Machine-learning estimates, not calculations

TiN(001) on Ta-ended Ta2N(10−11) (ε-Fe2N structure) / ML-estimated r²SCAN+rVV10 (remark: this method has passed no lab check, and failed one on pairs that react) / work of separation 2.77 J/m2